Surrogate-model predictions

formula  space group  system  functional  remark  result
rutile tin dioxide  P4_2/mnm  magnesium–tantalum defect pair (Mg_Sn–Ta_Sn)  estimated HSE06 hybrid DFT  shallow levels aren't counted  transition level above valence band (0/-1) 0.84 eV
monoclinic hafnium oxide  -  arsenic–oxygen defect pair (As_Hf–O_i)  ML-predicted HSE06 hybrid DFT  shallow levels aren't counted  transition level above valence band (-3/-5) 5.32 eV
GaP (gallium phosphide)  -  yttrium–vacancy defect pair (Y_Ga–V_P)  ML-estimated HSE06 hybrid DFT  shallow levels aren't counted  transition level above valence band (-2/-3) 2.11 eV
β-gallium oxide  C2/m  aluminum–nitrogen defect pair (Al_Ga–N_O)  ML-HSE06 hybrid DFT  shallow levels aren't counted  transition level above valence band (0/-1) 2.51 eV
ceria (CeO2)  Fm-3m  Fe on Ce's site next to Mg on Ce's site  ML-predicted HSE06 hybrid DFT  shallow levels aren't counted  transition level above valence band (+1/0) 0.89 eV
low quartz (silica)  -  boron–cadmium defect pair (B_Si–Cd_Si)  ML-HSE06 hybrid DFT  shallow levels aren't counted  transition level above valence band (-1/-2) 3.16 eV
MgO (magnesium oxide)  -  sodium–chlorine defect pair (Na_Mg–Cl_i)  ML-estimated HSE06 hybrid DFT  shallow levels aren't counted  transition level above valence band (0/-1) 3.62 eV
antiferrodistortive strontium titanate  -  molybdenum–nickel defect pair (Mo_Ti–Ni_i)  ML-estimated HSE06 hybrid DFT  shallow levels aren't counted  transition level above valence band (+3/+2) 2.54 eV
Si (silicon)  -  substitutional hydrogen next to interstitial vanadium  estimated HSE06 hybrid DFT  shallow levels aren't counted  transition level above valence band (+1/0) 0.46 eV
C (carbon)  Fd-3m  interstitial copper next to interstitial vanadium  ML-HSE06 hybrid DFT  shallow levels aren't counted  transition level above valence band (0/-1) 4.91 eV
rhombohedral perovskite lanthanum aluminate  -  indium–niobium defect pair (In_La–Nb_Al)  ML-predicted HSE06 hybrid DFT  shallow levels aren't counted  transition level above valence band (+2/+1) 3.78 eV
3C-silicon carbide  -  germanium–hydrogen defect pair (Ge_C–H_i)  surrogate HSE06 hybrid DFT  shallow levels aren't counted  transition level above valence band (+1/-1) 1.84 eV
monoclinic zirconia  P2_1/c  iodine–lanthanum defect pair (I_O–La_Zr)  estimated HSE06 hybrid DFT  shallow levels aren't counted  transition level above valence band (0/-2) 4.85 eV
wurtzite GaN  P63mc  C on Ga's site next to interstitial vanadium (V, which isn't a vacancy)  estimated HSE06 hybrid DFT  shallow levels aren't counted  transition level above valence band (+1/0) 2.92 eV
hexagonal lanthanum oxide  -  gallium–copper defect pair (Ga_La–Cu_i)  estimated HSE06 hybrid DFT  shallow levels aren't counted  transition level above valence band (-1/-2) 4.98 eV
zincblende GeSi  -  sodium–hydrogen defect pair (Na_Ge–H_i), ordered alloy structure  estimated HSE06 hybrid DFT  shallow levels aren't counted  transition level above valence band (-1/-2) 0.92 eV